Task: estimate the ML-r2SCAN+D3 result for Si–As glass (66 at.% Si and 34 at.% As) (remark: a learned potential made the glass).
Answer: predicted electronic band gap ignoring tail states 1.69 eV

Q: What does ML-PBEsol + SOC give for TiV2Fe in F-43m, no. 216?
A: The intrinsic resistivity at 300 K is 27.5 μΩ·cm.

Q: What does ML-r2SCAN+rVV10 give for Hf–Si–Te glass (8 at.% Hf, 33 at.% Si and 59 at.% Te) (remark: a learned potential made the glass)?
A: The Young's modulus E is 22.1 GPa.

Task: estimate the ML-DFT-r2SCAN result for the (121) BaY5Tl2 surface in Immm, no. 71.
Answer: γ_surf 0.80 J/m²

Task: estimate the ML-DFT-r2SCAN result for CoLiZn6 in P4/mmm, no. 123.
Answer: ΔHf -0.07 eV per atom

Task: estimate the ML-r2SCAN+rVV10 result for 1L BiOBr on a HfTe2 electrode.
Answer: work of adhesion W_adh for rigid separation 0.20 J/m²

Task: estimate the ML-DFT-r2SCAN result for BiBZrOx glass (Bi:B:Zr = 35:34:31) (remark: a learned potential made the glass).
Answer: static dielectric constant ε0 18.5

Task: estimate the ML-r2SCAN+rVV10 result for Sc–N–Te–H glass (20 at.% Sc, 14 at.% N, 55 at.% Te and 11 at.% H, 2.229 g/cc) (remark: a learned potential made the glass).
Answer: formation energy per atom (E_form) -0.49 eV per atom

Task: estimate the ML-r2SCAN+rVV10 result for NbIr3 (110)/WO3 (001), fit 2 (remark: this method failed a lab check).
Answer: W_sep 1.72 J/m²

Q: What does ML-r2SCAN+D3 give for Ge–Si–As–Te–Se glass (23 at.% Ge, 15 at.% Si, 21 at.% As, 32 at.% Te and 9 at.% Se) (remark: a learned potential made the glass)?
A: The formation energy per atom (ΔEf) is 0.03 eV per atom.

Q: What does ML-r2SCAN with HSE06 band edges give for P on the Al site (P_Al) in Ca3AlP3 in Pnma, no. 62 (remark: further charges may be stable)?
A: The (1+/0) defect level above the top of the valence band is 0.75 eV.

Q: What does ML-r2SCAN+U give for ZnCoF6 in R-3, no. 148?
A: The effective mass of a hole (m*h) is 7.3 mₑ.

Q: What does ML-DFT-r2SCAN give for amorphous Al52Si42Ta6 oxide (remark: a learned potential made the glass)?
A: The formation energy per atom (ΔEf) is -3.00 eV per atom.

Task: estimate the ML-r2SCAN+rVV10 with HSE06 band edges result for Fm-3m CaO(100) on F-43m ZnS(100).
Answer: hole barrier from CaO into ZnS -0.96 eV

Q: What does ML-DFT-HSE06 give for CaY(PO4)Cl2 in P-1, no. 2?
A: The predicted energy gap is 6.62 eV.

Q: What does ML-DFT-r2SCAN give for Zr3TiRh4O16 in P4/mmm, no. 123?
A: The rigidity modulus is 93 GPa.